# A fitted model's guesses for known or invented materials

Within ML-r2SCAN+rVV10, a hexagonal Mg (0001)/orthorhombic Ca3VN3 (010) stack (remark: this method failed a lab check) is found to have an ideal work of separation of 0.8 J/m^2.
Within ML-r2SCAN+rVV10, an orthorhombic Cu3Sn (001)/orthorhombic InI (010) stack (remark: this method failed a lab check) is found to have an ideal work of separation of 0.5 J/m^2.
a fcc Cu (111)/orthorhombic Rb2PtS2 (001) stack was studied in ML-r2SCAN+rVV10 (remark: this method failed a lab check), where its ideal work of separation equals 0.5 J/m^2.
Within ML-r2SCAN+rVV10, P63/mmc Pt2B(0001) on P63/mmc BN(0001) (remark: this method failed a lab check) is found to have an ideal work of separation of 0.5 J/m^2.
a tetragonal LaCuOS (102)/cubic Ge (100) stack was studied in ML-r2SCAN+rVV10 (remark: this method failed a lab check), where its ideal work of separation equals 1.1 J/m^2.
I4/mcm W2B(101) on Pna21 ZnSiN2(100) was studied in ML-r2SCAN+rVV10 (remark: this method failed a lab check), where its ideal work of separation equals 3.0 J/m^2.
Within ML-r2SCAN+rVV10, R-3m PtCoO2(0001) on Pmn21 Cu2ZnSiS4(010) (remark: this method failed a lab check) is found to have an ideal work of separation of 2.6 J/m^2.
a cubic SiC2N4 (110)/orthorhombic AlGaN2 (010) [wurtzite (10-10)] stack was studied in ML-r2SCAN+rVV10 (remark: this method failed a lab check), where its ideal work of separation equals 0.7 J/m^2.
a hexagonal GaS (0001)/orthorhombic Zn2SnO4 (011) [spinel (111)] stack was studied in ML-r2SCAN+rVV10 (remark: this method failed a lab check), where its ideal work of separation equals 0.4 J/m^2.
a cubic InP (100)/cubic TiPtGe (110) stack was studied in ML-r2SCAN+rVV10 (remark: this method failed a lab check), where its ideal work of separation equals 2.4 J/m^2.
Within ML-r2SCAN+rVV10, a cubic BaMoO3 (111)/monoclinic LaVO4 (010) stack (remark: this method failed a lab check) is found to have an ideal work of separation of 1.8 J/m^2.
Within ML-r2SCAN+rVV10, an orthorhombic AlGaN2 (010) [wurtzite (10-10)]/cubic RbI (100) stack (remark: this method failed a lab check) is found to have an ideal work of separation of 0.5 J/m^2.
Within ML-r2SCAN+rVV10, a Pu2C3-type Y2C3 (100)/perovskite YCrO3 (100) stack (remark: this method failed a lab check) is found to have an ideal work of separation of 2.0 J/m^2.
a C15 MgCu2 (100)/cubic LaPt2 (111) stack was studied in ML-r2SCAN+rVV10 (remark: this method failed a lab check), where its ideal work of separation equals 2.9 J/m^2.
a cubic Cs2PtCl6 (111)/c-BN (110) stack was studied in ML-r2SCAN+rVV10 (remark: this method failed a lab check), where its ideal work of separation equals 0.2 J/m^2.
an orthorhombic InI (010)/cubic SrSe (100) stack was studied in ML-r2SCAN+rVV10 (remark: this method failed a lab check), where its ideal work of separation equals 0.4 J/m^2.
a fcc Pd (110)/orthorhombic OsP2 (010) stack was studied in ML-r2SCAN+rVV10 (remark: this method failed a lab check), where its ideal work of separation equals 3.3 J/m^2.
Within ML-r2SCAN+rVV10, a tetragonal AgLaOS (001)/tetragonal BaAu2O4 (100) stack (remark: this method failed a lab check) is found to have an ideal work of separation of 1.8 J/m^2.
Within ML-r2SCAN+rVV10, an AlB2-type ThNi2 (10-11)/bcc W (100) stack (remark: this method failed a lab check) is found to have an ideal work of separation of 4.4 J/m^2.
a cubic ZnGa2O4 (100)/fcc Pd (111) stack was studied in ML-r2SCAN+rVV10 (remark: this method failed a lab check), where its ideal work of separation equals 2.0 J/m^2.
an orthorhombic RuGa2 (001)/orthorhombic K2S3 (100) stack was studied in ML-r2SCAN+rVV10 (remark: this method failed a lab check), where its ideal work of separation equals 1.3 J/m^2.
an orthorhombic SrCaSi (001)/hexagonal NiSb (10-10) stack was studied in ML-r2SCAN+rVV10 (remark: this method failed a lab check), where its ideal work of separation equals 1.5 J/m^2.
a β-Ta2N (10-10)/cubic GaAs (100) stack, coincidence cell 2 was studied in ML-r2SCAN+rVV10 (remark: this method failed a lab check), where its ideal work of separation equals 2.7 J/m^2.
a bcc Nb (111)/tetragonal SrMoO4 (001) stack was studied in ML-r2SCAN+rVV10 (remark: this method failed a lab check), where its ideal work of separation equals 1.8 J/m^2.